According to ML-DFT (r2SCAN), LiRu7Rh4 (P3m1) has a predicted band-gap energy of 0.0 eV.
According to ML-DFT (r2SCAN), rhombohedral Pt3CuAg2 (R-3m) has a predicted band-gap energy of 0.0 eV.